crystal  symmetry  functional  result
Ag2Hf3Ba10Se12S4  R3m, No. 160  ML-r²SCAN  C_abs/V of a small sphere in water (700–1350 nm) 2.39 μm²/μm³
VCuLi2Se2S2  P2, No. 3  ML-r2SCAN shifted to the HSE06 gap  α_direct at λ = 589 nm 0.1 per μm